Calculated results with some random noise added

Q: What does approximate HSE06 give for the Zn-N pair (Zn$_{Sn}$–N$_{O}$) in rutile tin dioxide (remark: N_O(+4) may not be converged; the host may rearrange around N_O(+4))?
A: The binding energy (positive if they attract) (N_O(+4) + Zn_Sn(-1) → N_O–Zn_Sn(+3)) is 5.92 eV.

Task: estimate the approximate HSE06 result for B on Si's site next to Ga on Si's site in 4H-SiC (P63mc).
Answer: binding energy (positive if they attract) (Fermi level at mid-gap) -0.33 eV